Machine-learning estimates, not calculations

Task: estimate the surrogate r2SCAN+rVV10 result for ScSb(100) (Fm-3m) on a NiSi2(110) (Fm-3m) substrate.
Answer: interface separation energy 1.17 J/m^2

Q: What does surrogate r2SCAN+rVV10 give for Pm-3m NbRh3(100) on P213 RhSi(110)?
A: The interface separation energy is 4.11 J/m^2.

Q: What does surrogate r2SCAN+rVV10 give for P4/mbm KAlF4(001) on P-3m1 Cs2PtC2(11-20)?
A: The interface separation energy is 0.46 J/m^2.

Q: What does surrogate r2SCAN+rVV10 give for Th(100) (Fm-3m) on a ScNbO4(110) (P2/c) substrate (remark: this method failed a lab check: work of separation)?
A: The interface separation energy is 1.65 J/m^2.

Task: estimate the surrogate r2SCAN+rVV10 result for ZrIr3(100) (Pm-3m) on a ZnP2(001) (P4_32_12) substrate (remark: this method failed a lab check: work of separation).
Answer: interface separation energy 3.27 J/m^2

Task: estimate the surrogate r2SCAN+rVV10 result for Cmcm SrSn(010) on Fd-3m Si(111) (remark: this method failed a lab check: work of separation).
Answer: interface separation energy 1.51 J/m^2

Q: What does surrogate r2SCAN+rVV10 give for Pm-3m NdZn(100) on Fm-3m ThN(100)?
A: The interface separation energy is 2.58 J/m^2.

Q: What does surrogate r2SCAN+rVV10 give for LaNi2(111) (Fd-3m) on a Nb(110) (Im-3m) substrate?
A: The interface separation energy is 2.7 J/m^2.

Q: What does surrogate r2SCAN+rVV10 give for Fd-3m LaNi2(100) on Pnma GdAlO3(100) (remark: this method failed a lab check: work of separation)?
A: The interface separation energy is 1.75 J/m^2.

Q: What does surrogate r2SCAN+rVV10 give for Au(111) (Fm-3m) on a GaSb(100) (F-43m) substrate (remark: this method failed a lab check: work of separation)?
A: The interface separation energy is 1.38 J/m^2.

Task: estimate the surrogate r2SCAN+rVV10 result for Fm-3m Na2S(110) on I-42d AgGaSe2(101).
Answer: interface separation energy 0.78 J/m^2

Q: What does surrogate r2SCAN+rVV10 give for Ni3Se2(11-20) (R32) on a ZrO2(100) (P4_2/nmc) substrate (remark: this method failed a lab check: work of separation)?
A: The interface separation energy is 1.6 J/m^2.